Estimates for ideal, clean interfaces

{"compound": "TbZn(110) [Pm-3m]/VN(100) [Fm-3m] interface", "method": "ML-predicted r2SCAN+rVV10", "work of separation [J/m²]": 2.43}
{"compound": "Ge2ON2(110) [Cmc2_1]/BN(0001) [P6_3/mmc] interface", "method": "ML-predicted r2SCAN+rVV10", "work of separation [J/m²]": 0.44}